Rough figures, taken from calculations and perturbed at random.

Using approximate HSE06, we find that the association energy (isolated defects minus complex) for neutral defects for Li(Zn)–S(O) in wurtzite zinc oxide (P6_3mc, hexagonal) (remark: a level of Li_Zn(0) may be missing; Li_Zn probably holds its hole too weakly here) is 0.90 eV.
At the approximate HSE06 level, the association energy (isolated defects minus complex) for neutral defects for Ga(Si)–H(i) in alpha-quartz silica is about 5.36 eV.
Here the association energy (isolated defects minus complex) for neutral defects for Bi(Si)–P(Si) in silicon-I is given by approximate HSE06 as 0.76 eV.
Approximate HSE06 association energy (isolated defects minus complex) for neutral defects for H(i)–H(i) in monoclinic hafnium oxide (P2_1/c, monoclinic): about 4.1 eV.
